# Machine-learning estimates for possibly hypothetical materials (not simulated directly)

We ran ML-r2SCAN meta-GGA on Y6Ru2Ga (Immm) and found that its ρ0 × λ is 37.0 ×10⁻¹⁶ Ω m².